Task: estimate the ML-r2SCAN+rVV10 with HSE06 band edges result for NiAl(110)/h-BN monolayer (remark: this method failed a lab check).
Answer: n-type Schottky barrier 3.4 eV

Task: estimate the ML-r2SCAN+rVV10 with HSE06 band edges result for Ag(111)/h-BN monolayer (remark: this method failed a lab check).
Answer: n-type Schottky barrier 2.7 eV

Q: What does ML-r2SCAN+rVV10 with HSE06 band edges give for CoSi2(111)/BiOI monolayer (remark: this method failed a lab check)?
A: The n-type Schottky barrier is 0.1 eV.

Task: estimate the ML-r2SCAN+rVV10 with HSE06 band edges result for TiN(100)/SnSe monolayer (remark: this method failed a lab check).
Answer: n-type Schottky barrier 0.1 eV

Q: What does ML-r2SCAN+rVV10 with HSE06 band edges give for Hf(10-10)/MoSi2N4 monolayer (remark: this method failed a lab check)?
A: The n-type Schottky barrier is 0.0 eV.

Q: What does ML-r2SCAN+rVV10 with HSE06 band edges give for Ru(11-20)/ZrS3 monolayer (remark: this method failed a lab check)?
A: The n-type Schottky barrier is 0.1 eV.

Q: What does ML-r2SCAN+rVV10 with HSE06 band edges give for CuZn(110)/PdSe2 monolayer (remark: this method failed a lab check)?
A: The n-type Schottky barrier is 0.9 eV.

Task: estimate the ML-r2SCAN+rVV10 with HSE06 band edges result for PdBi2/PtTe2 monolayer (remark: this method failed a lab check).
Answer: n-type Schottky barrier 0.5 eV

Q: What does ML-r2SCAN+rVV10 with HSE06 band edges give for Re(0001)/SnO monolayer (remark: this method failed a lab check)?
A: The n-type Schottky barrier is 1.6 eV.

Task: estimate the ML-r2SCAN+rVV10 with HSE06 band edges result for TiC(100)/ZrS2 monolayer (remark: this method failed a lab check).
Answer: n-type Schottky barrier 0.3 eV

Task: estimate the ML-r2SCAN+rVV10 with HSE06 band edges result for Os(10-10)/HfS2 monolayer (remark: this method failed a lab check).
Answer: n-type Schottky barrier 0.6 eV

Task: estimate the ML-r2SCAN+rVV10 with HSE06 band edges result for NbSe2/PtSe2 monolayer (remark: this method failed a lab check).
Answer: n-type Schottky barrier 1.3 eV